Within ML-PBEsol, Y2AlGe (P21/m) is found to have a bulk modulus K of 77 GPa.
Within ML-r2SCAN+rVV10, monoclinic Cs2Te2Sb (Cc, no. 9) is found to have a bulk modulus K of 12.3 GPa.
Within ML-r2SCAN+rVV10, monoclinic Nb2PtSe6 (C2/m, no. 12) is found to have a bulk modulus K of 41.7 GPa.
Within ML-r2SCAN+U, La3NpIn3Bi2O15 (P-1) is found to have a bulk modulus K of 129 GPa.
Within ML-r²SCAN, hexagonal LaNiIn (P-62m, no. 189) is found to have a bulk modulus K of 77 GPa.
tetragonal In2Ga3Sb5O20 (I41/a, no. 88) was studied in ML-r²SCAN, where its bulk modulus K equals 192 GPa.
Within ML-r²SCAN, orthorhombic Ca2Ru2Ga (Immm, no. 71) is found to have a bulk modulus K of 83 GPa.
tetragonal Mg4NiSc (I422, no. 97) was studied in ML-r²SCAN, where its bulk modulus K equals 53 GPa.
monoclinic Cs14Ba7Ce7FeSe29 (P21/c, no. 14) was studied in ML-r2SCAN+rVV10, where its bulk modulus K equals 29.4 GPa.
Within ML-r²SCAN, orthorhombic TbPd4B (Imma, no. 74) is found to have a bulk modulus K of 157 GPa.
Within ML-r²SCAN, rhombohedral ZnSi2C2 (R-3m, no. 166) is found to have a bulk modulus K of 152 GPa.
Within ML-r2SCAN+rVV10, CsCuPaTe3 (Cmcm) is found to have a bulk modulus K of 26.5 GPa.
Within ML-r²SCAN, rhombohedral ordered Ta0.8Nb0.2C (R-3m, no. 166) is found to have a bulk modulus K of 336 GPa.
triclinic TiAl2InAs4O12 (P-1, no. 2) was studied in ML-r2SCAN+U, where its bulk modulus K equals 62 GPa.
Within ML-r²SCAN, trigonal MnZn3Pt2Ga2 (P3m1, no. 156) is found to have a bulk modulus K of 131 GPa.
Within ML-r2SCAN+rVV10, monoclinic CsIn5S8 (C2/m, no. 12) is found to have a bulk modulus K of 48.3 GPa.
Within ML-r²SCAN, TlLaS2 (R-3m) is found to have a bulk modulus K of 42.9 GPa.
Sc2Nb13In2B6Pd (P1) was studied in ML-r²SCAN, where its bulk modulus K equals 171 GPa.
Within ML-r²SCAN, tetragonal Mg6Al5Ga8Re2 (P-4m2, no. 115) is found to have a bulk modulus K of 82 GPa.
Within ML-r²SCAN, rhombohedral ZrB2 (R-3m, no. 166) is found to have a bulk modulus K of 238 GPa.
orthorhombic Cs3RbPtTe (Pmn21, no. 31) was studied in ML-r2SCAN+rVV10, where its bulk modulus K equals 14.3 GPa.
Within ML-r²SCAN, orthorhombic ErMgSn (Pnma, no. 62) is found to have a bulk modulus K of 63 GPa.
rhombohedral ordered Zr0.5Ti0.5C (R-3m, no. 166) was studied in ML-PBEsol, where its bulk modulus K equals 247 GPa.
Within ML-PBEsol, monoclinic Zr3AlC2 (C2/m, no. 12) is found to have a bulk modulus K of 145 GPa.